Task: estimate the ML-r2SCAN+rVV10 with HSE06 band edges result for TaN(100)/1L GeS (remark: this method failed a lab check).
Answer: Schottky barrier height for electrons 0.79 eV